Estimates for ideal, clean interfaces

With ML-predicted r2SCAN+rVV10, we obtain for P-43m Cu3TaSe4(110) on R-3m SrCN2(01-12) a W_sep of 0.73 J/m2.
Calculations on F-43m ScPdSb(110) on P-62m CaP(10-10) with ML-predicted r2SCAN+rVV10 yield a W_sep of 1.64 J/m2.
Calculations on a film of Pnnm NiSb2(101) on C2 Ni5Ge3(100) with ML-predicted r2SCAN+rVV10 yield a W_sep of 2.37 J/m2.
Calculations on Fm-3m MgSe(100) on Fm-3m Li2O(111) with ML-predicted r2SCAN+rVV10 yield a W_sep of 0.46 J/m2.
Calculations on a film of Pm-3m CsCl(100) on R-3m B6P(10-11) with ML-predicted r2SCAN+rVV10 yield a W_sep of 1.14 J/m2.
Calculations on Fm-3m VN(100) on Cmcm Zr3AlN(001) with ML-predicted r2SCAN+rVV10 yield a W_sep of 2.93 J/m2.
With ML-predicted r2SCAN+rVV10, we obtain for Fd-3m TiW(111) [bcc (111)] on P6/mmm YSi2(11-20) a W_sep of 3.46 J/m2.
With ML-predicted r2SCAN+rVV10, we obtain for a film of P4/nmm SmSF(001) on R-3m NaInS2(10-14) a W_sep of 0.84 J/m2.